| formula | symmetry | method | result |
|---|---|---|---|
| PtSn/β-Ga₂O₃(100) | - | ML-r2SCAN | interface energy 1.48 J/m² |
| Na₇NbP₄ | No. 31 | ML-HSE06+D3 | heat of formation -0.56 eV atom⁻¹ |